Estimates for ideal, clean interfaces

## PtSn(101̄1) on top of PtIn₂(111)
estimated r2SCAN+rVV10 results
W_sep: 2.08 J/m2

## Sn(110) on top of hexagonal Co(101̄0)
estimated r2SCAN+rVV10 results
W_sep: 2.83 J/m2

## P63/mmc RhTe(10-10) on P-1 Ca2V2O7(001)
estimated r2SCAN+rVV10 results
remark: this method failed a lab check: work of separation
W_sep: 0.31 J/m2

## V₃S(100) on top of PrOCl(001)
estimated r2SCAN+rVV10 results
remark: this method failed a lab check: work of separation
W_sep: 0.82 J/m2

## P4/mmm FePd(101) on P-3m1 Ti2O(0001)
estimated r2SCAN+rVV10 results
W_sep: 4.52 J/m2

## monoclinic MoO₂(010) on top of SeO₂(100)
estimated r2SCAN+rVV10 results
remark: this method failed a lab check: work of separation
W_sep: 1.02 J/m2

## Zr₃Si(100) on top of ZrGe₂(010)
estimated r2SCAN+rVV10 results
W_sep: 3.46 J/m2

## I4/mcm Mo5Ge3(110) on P2/c MgWO4(010)
estimated r2SCAN+rVV10 results
remark: this method failed a lab check: work of separation
W_sep: 0.98 J/m2